Machine-learning estimates for real and hypothetical materials (not calculations):

Compound, Space group, Functional, K [GPa]
Y2RhIr3Zn4, P-4m2, ML-r2SCAN meta-GGA, 143
Ru4Y5Ge, P4/mmm, ML-r2SCAN meta-GGA, 106
Au2CaS2, I41/amd, ML-r2SCAN+rVV10, 48
Fe6NbLa6Ge12C3, C2/m, ML-r2SCAN meta-GGA, 95
PrEuTiO4, P4/nmm, ML-r2SCAN+U, 147
LaScIn4Ge4O17, C2/c, ML-r2SCAN meta-GGA, 143
Cu6VNd2, P6/mmm, ML-r2SCAN meta-GGA, 91
PtDySi, Pnma, ML-r2SCAN meta-GGA, 139
Sr3Sb3IrPd2, P-62m, ML-r2SCAN meta-GGA, 67
Sn2AgTeS3, R-3m, ML-r2SCAN+rVV10, 45
CaSnN2O8, C2/m, ML-r2SCAN meta-GGA, 46
CuY4TeS2, Fm-3m, ML-r2SCAN+rVV10, 77
V7Ti6Y7Sb3C14, P4/mmm, ML-r2SCAN meta-GGA, 138
CrZr3S6, R-3, ML-r2SCAN meta-GGA, 58
MnTh(SO4)3, R3c, ML-r2SCAN+U, 55
Co4AuGa3, P4/mmm, ML-r2SCAN meta-GGA, 154
In2PdLa6, P-62m, ML-r2SCAN meta-GGA, 39
PbCaBa2S4, P2/m, ML-r2SCAN+rVV10, 53
Ni10Cu8Zn3Al3Zr3, Cmcm, ML-r2SCAN meta-GGA, 167
CaNiY2C, P4/mmm, ML-r2SCAN meta-GGA, 69
LiScPd2, Fm-3m, ML-r2SCAN meta-GGA, 103
Sn2Ag7Cs4, R-3m, ML-r2SCAN meta-GGA, 21
ZnWC2, Amm2, ML-r2SCAN meta-GGA, 202
V3TiBa4O12, Im-3m, ML-r2SCAN+U, 173